Estimated by a model fitted to DFT

Diffusion of interstitial Fe in α-quartz germanium(IV) oxide (P3121, no. 152) (net charge 0) was studied in ML-predicted r2SCAN, where its migration barrier equals 0.53 eV.
Diffusion of interstitial Cu in bixbyite scandium sesquioxide (Ia-3, no. 206) (singly positive) was studied in ML-estimated HSE06, where its migration barrier equals 0.7 eV.
Within surrogate r2SCAN, diffusion of interstitial W in tetragonal strontium titanium trioxide (I4/mcm, no. 140) (doubly positive) is found to have a migration barrier of 1.82 eV.
Within ML-HSE06, Zn-vacancy-assisted migration of Zn-site Ni in zinc blende ZnS (F-43m, no. 216) (doubly negative) is found to have a migration barrier of 1.35 eV.
Diffusion of interstitial Si in zinc blende gallium monoarsenide (F-43m, no. 216) (net charge +4) was studied in ML-predicted HSE06, where its migration barrier equals 1.77 eV.
Diffusion of interstitial Pt in zinc blende gallium(III) antimonide (F-43m, no. 216) (doubly positive) was studied in ML-predicted HSE06, where its migration barrier equals 0.83 eV.
Within surrogate r2SCAN, diffusion of interstitial Co in rutile titanium(IV) oxide (P42/mnm, no. 136) (singly positive) is found to have a migration barrier of 0.92 eV.
Within estimated HSE06, diffusion of interstitial Fe in ordered zinc blende InGaAs2 (P-4m2, no. 115) (triply positive) is found to have a migration barrier of 0.89 eV.
Diffusion of interstitial C in wurtzite beryllium monoxide (P63mc, no. 186) (net charge +4) was studied in estimated r2SCAN, where its migration barrier equals 2.67 eV.
Within ML-estimated r2SCAN, vanadium migration by the interstitial mechanism in WS2 (P63/mmc) (bulk 2H, charge +3) is found to have a migration barrier of 1.22 eV.
Diffusion of interstitial Si in fluorite-type calcium difluoride (Fm-3m, no. 225) (net charge +4) was studied in ML-predicted r2SCAN, where its migration barrier equals 2.29 eV.
Within ML-predicted r2SCAN, diffusion of interstitial vanadium in 4H-carborundum (P63mc, no. 186) (singly positive) is found to have a migration barrier of 3.11 eV.
N-vacancy-assisted migration of N-site Cl in orthorhombic disilicon dinitride oxide (Cmc21, no. 36) (singly positive) was studied in estimated r2SCAN, where its migration barrier equals 4.72 eV.
Fe migration by the vacancy mechanism in W (Im-3m) (bcc, on W's site, paired with a vacancy of W) was studied in surrogate r2SCAN, where its migration barrier equals 1.91 eV.
Within ML-estimated r2SCAN, diffusion of interstitial As in zinc blende ZnSe (F-43m, no. 216) (singly negative) is found to have a migration barrier of 0.79 eV.
Diffusion of interstitial Mn in wurtzite zinc monoxide (P63mc, no. 186) (triply positive) was studied in estimated HSE06, where its migration barrier equals 0.94 eV.
Se migration by the vacancy mechanism in ZrO2 (P42/nmc) (tetragonal, on O's site, paired with a vacancy of O, charge +2) was studied in ML-predicted HSE06, where its migration barrier equals 1.88 eV.
O-vacancy-assisted migration of O-site As in rutile tin(IV) oxide (P42/mnm, no. 136) (singly positive) was studied in ML-estimated r2SCAN, where its migration barrier equals 2.51 eV.
Within estimated r2SCAN, Si-vacancy-assisted migration of Si-site Mg in diamond-cubic elemental silicon (Fd-3m, no. 227) (net charge 0) is found to have a migration barrier of 1.84 eV.
Sr migration by the vacancy mechanism in Ge (Fd-3m) (diamond-cubic, on Ge's site, paired with a vacancy of Ge, charge +2) was studied in ML-estimated HSE06, where its migration barrier equals 2.27 eV.
Within ML-estimated r2SCAN, diffusion of interstitial B in ordered crystalline indium gallium zinc oxide (P2/m, no. 10) (singly positive) is found to have a migration barrier of 1.36 eV.
Within ML-predicted HSE06, diffusion of interstitial P in rock salt magnesium monoxide (Fm-3m, no. 225) (net charge +5) is found to have a migration barrier of 3.23 eV.
Within estimated r2SCAN, Ru-vacancy-assisted migration of Ru-site W in hcp elemental ruthenium (P63/mmc, no. 194) is found to have a migration barrier of 2.44 eV.
Diffusion of interstitial Ba in α-quartz silicon(IV) oxide (P3221, no. 154) (doubly positive) was studied in ML-r2SCAN, where its migration barrier equals 0.46 eV.
Within ML-estimated r2SCAN, O-vacancy-assisted migration of O-site S in zircon-type ZrSiO4 (I41/amd, no. 141) (doubly positive) is found to have a migration barrier of 2.34 eV.
Within ML-predicted r2SCAN, C-vacancy-assisted migration of C-site Zn in rock salt tantalum(IV) carbide (Fm-3m, no. 225) is found to have a migration barrier of 4.04 eV.
Within ML-r2SCAN, Se migration by the vacancy mechanism in LiTaO3 (R3c) (rhombohedral, on O's site, paired with a vacancy of O, charge 0) is found to have a migration barrier of 3.5 eV.
Within ML-HSE06, diffusion of interstitial Pt in zinc blende ZnTe (F-43m, no. 216) (doubly positive) is found to have a migration barrier of 0.83 eV.
Within surrogate r2SCAN, F migration by the interstitial mechanism in Ir (Fm-3m) (fcc) is found to have a migration barrier of 1.65 eV.
Within ML-estimated r2SCAN, diffusion of interstitial Y in rhombohedral lanthanum aluminium oxide (R-3c, no. 167) (triply positive) is found to have a migration barrier of 2.09 eV.
Mo migration by the interstitial mechanism in Al2O3 (R-3c) (corundum, charge +1) was studied in ML-estimated HSE06, where its migration barrier equals 2.92 eV.
Diffusion of interstitial H in zinc blende boron monoarsenide (F-43m, no. 216) (singly negative) was studied in ML-estimated r2SCAN, where its migration barrier equals 1.11 eV.